| Crystal | Symmetry | System | Theory | Remark | Result |
|---|---|---|---|---|---|
| GeSi3 | P-4m2 | P on Ge's site, in the growth that favours it most | ML-r2SCAN with HSE06 band edges | further charges may be stable | formation energy with the Fermi level at midgap 0.28 eV |
| amorphous SiO2/HfO2 stack with an oxide layer whose cations are 50% aluminum and 50% technetium | - | - | ML-r2SCAN | a learned potential made the glass; this method failed a lab check; the HfO2 is largely crystalline | ΔVth -0.043 V |